Neural-network predictions for known or invented materials (not simulated directly):

With ML-r2SCAN, we obtain for Ba4Ra3Br14 [#61] an electronic permittivity of 3.32. With ML-r²SCAN and HSE06, we obtain for Ge2TeO6 [#5] an electronic permittivity of 3.58. Calculations on Ca3NbRuSO7 [#8] with ML-HSE06, on the structure from r²SCANh yield an electronic permittivity in HSE06 of 4.53. With ML-r2SCAN, we obtain for Bi2MgSnO6 [#146] an electronic permittivity of 5.16.